Estimated by a model fitted to DFT

Within ML-r²SCAN+rVV10, Co(0001) on B2O3(01−11) (trigonal boria structure) (remark: this method failed a lab check: a work of adhesion's change between two substrates) is found to have a work of separation (WoS) of 0.6 J/m^2.

LaBi(100)/AlGaN2(100) [wurtzite (11-20)] was studied in ML-r²SCAN+rVV10 (remark: this method failed a lab check: work of separation), where its work of interfacial separation equals 1 J/m^2.

Within ML-r²SCAN+rVV10, the ZrO2(110) (polar orthorhombic hafnia type)/Ta(110) interface (remark: this method failed a lab check: a work of adhesion's change between two substrates) is found to have a work of separation (WoS) of 2.4 J/m^2.

TmTl(100)/Ti2C(100) was studied in ML-r²SCAN+rVV10, where its work of interfacial separation equals 2.5 J/m^2.

Within ML-r²SCAN+rVV10, NbP(001)/Al(100) is found to have a work of interfacial separation of 3.5 J/m^2.

Within ML-r²SCAN+rVV10, K(110)/PtGe(011) is found to have a work of interfacial separation of 1.3 J/m^2.

CuAu(101)/HoHg(100) was studied in ML-r²SCAN+rVV10, where its work of interfacial separation equals 3 J/m^2.

Within ML-r²SCAN+rVV10, TaSi2(0001)/Ir(100) is found to have a work of interfacial separation of 5.7 J/m^2.